Learned estimates of DFT results.

ML-HSE06 with spin-orbit coupling where it matters, averaged at 300 K, over all directions predicts that Si15C12N4 (I-42m) has an average hole effective mass (HSE06) of 0.75 m₀.
ML-r²SCAN predicts that NaClO3 (sodium chlorate) (R3m, No. 160) has a hole eff. mass of 3.4 m₀.
ML-r2SCAN+rVV10 gives cesium potassium cerium selenide (CsKCeSe3) (Cmcm, No. 63) a hole eff. mass of 2.42 m₀.
ML-r²SCAN predicts that Be4SiN4 (Pmm2, No. 25) has a hole eff. mass of 1.02 m₀.
ML-r²SCAN gives Na4MgSn6Ge2S15 (P21) a hole eff. mass of 1.47 m₀.
ML-r2SCAN+rVV10 predicts that C12H32CuK2O18 (P-1, No. 2) has a hole eff. mass of 28.6 m₀.
ML-r2SCAN+U gives RbFeSiO4 (P21) a hole eff. mass of 9.1 m₀.
ML-r2SCAN+rVV10 gives C6H13Cl2NO5 (P21) a hole eff. mass of 13.0 m₀.
ML-r2SCAN+U gives barium yttrium nickel oxide (BaY2NiO5) (Immm, No. 71) a hole eff. mass of 1.66 m₀.
ML-r²SCAN predicts that KInGeSeO7 (P3, No. 143) has a hole eff. mass of 12.9 m₀.
ML-r2SCAN+rVV10 gives strontium niobium oxide (Sr5Nb4O15) (P-3m1, No. 164) a hole eff. mass of 3.3 m₀.
ML-r2SCAN+rVV10 gives KTl5Br6 (C2/m) a hole eff. mass of 0.65 m₀.
ML-r²SCAN gives zinc aluminum oxide (ZnAl3O5) (C2/m, No. 12) a hole eff. mass of 2.52 m₀.
ML-r²SCAN gives CaFeNpO6 (P-31c) a hole eff. mass of 7.0 m₀.
ML-r2SCAN+rVV10 gives Ra10P4RuO7 (P2_1/c, No. 14) a hole eff. mass of 3.7 m₀.
ML-r2SCAN+rVV10 gives C12H8Cl2FeY4S8 (P-1, No. 2) a hole eff. mass of 21.0 m₀.
ML-r2SCAN+rVV10, averaged at 300 K predicts that PbSn3(SO4)4Cl8 (P1) has an average effective mass of holes of 10.2 m₀.
ML-r2SCAN+rVV10 predicts that N2S3O5 (P2_1/c, No. 14) has a hole eff. mass of 6.2 m₀.
ML-r2SCAN+U predicts that cesium nickel yttrium fluoride (CsNiYF6) (Imma, No. 74) has a hole eff. mass of 6.7 m₀.
ML-r2SCAN+rVV10 predicts that rubidium strontium cerium selenide (Rb2SrCe2Se6) (C2/m, No. 12) has a hole eff. mass of 2.90 m₀.
ML-r²SCAN predicts that terbium iron samarium sulfide (Tb3FeSmS7) (P6_3, No. 173) has a hole eff. mass of 3.6 m₀.
ML-r2SCAN+U gives cadmium uranium chromium oxide (Cd2UCrO6) (R3, No. 146) a hole eff. mass of 6.0 m₀.
ML-r²SCAN predicts that (OF2)(PF5) (Pm, No. 6) has a hole eff. mass of 25.0 m₀.
ML-r²SCAN predicts that BaLaMnGdO5 (Fmmm) has a hole eff. mass of 3.07 m₀.